Estimated by a model fitted to DFT

β-Si3N4 (P63/m), Ca on Si's site next to interstitial Be by ML-predicted HSE06 (remark: shallow levels aren't counted) -> E(-2/0) - E_VBM 4.85 eV